Approximate values from a learned model for possibly hypothetical materials.

Q: What does ML-r²SCAN+rVV10 with HSE06 band edges give for BaO-terminated BaSnO3 (001) covered by Ni (111)?
A: The electron barrier is -0.19 eV.

Q: What does ML-r2SCAN meta-GGA give for Al1 Ta8 Zn1 in P4/mmm?
A: The plasma frequency is 4.28 eV.

Task: estimate the ML-r²SCAN+rVV10 result for Rb2DyYS4 in P31c (remark: without LO-TO splitting).
Answer: top optical phonon 303 cm⁻¹

Q: What does ML-r²SCAN+rVV10 give for the (001) face of Br11 Cs3 Rh2 in P21/c (from the bulk band edges)?
A: The ionization potential is 6.22 eV.

Task: estimate the ML-r²SCAN+rVV10 with HSE06 band edges result for Bi (0001)/monolayer ZrSe2 (remark: this method failed a lab check).
Answer: electron barrier 0.20 eV

Q: What does ML-r2SCAN meta-GGA give for tantalum in aluminum at 550 K?
A: The free energy of segregation to grain boundaries is -0.32 eV.

Q: What does ML-r2SCAN meta-GGA give for the (10-1) face of Bi1 Co2 Se5 Y1 in P-1 (from the bulk band edges)?
A: The ionization potential is 5.15 eV.

Q: What does ML-r²SCAN+D3 give for Ge28Al5S41Se26 glass (remark: a learned potential made the glass)?
A: The formation energy is -0.30 eV/atom.

Task: estimate the ML-r2SCAN meta-GGA result for Be1 Ce3 Cr1 S7 in P63.
Answer: bulk modulus 60 GPa

Q: What does ML-r2SCAN meta-GGA give for nickel sesquioxide in P-62m?
A: The predicted band gap is 0.00 eV.

Task: estimate the ML-r²SCAN+rVV10 result for amorphous Ga46Hf28B23Te3 oxide (remark: a learned potential made the glass).
Answer: Young's modulus 103 GPa

Q: What does ML-r2SCAN meta-GGA give for MnMo2Ru2Se11 in Pmn21?
A: The mean linear thermal expansion at 300 K is 9.6 ppm/K.

Task: estimate the ML-r²SCAN+rVV10 result for Ge25W2Te73 glass (remark: a learned potential made the glass).
Answer: formation energy 0.07 eV/atom

Task: estimate the ML-r²SCAN with HSE06 band edges result for interstitial Si in N6 O25 Si5 in R-3 (remark: further charges may be stable).
Answer: transition level above valence band (0/-1) 3.94 eV

Q: What does ML-r²SCAN+rVV10 give for Ge12 S7 Se1 Te4 in Cm (calculated at 300 K)?
A: The isotopically pure lattice thermal conductivity is 2.14 W/(m K).

Q: What does ML-r²SCAN+U give for the (100) surface of Sb3O7 in C2/c (from the bulk band edges)?
A: The ionization potential is 6.73 eV.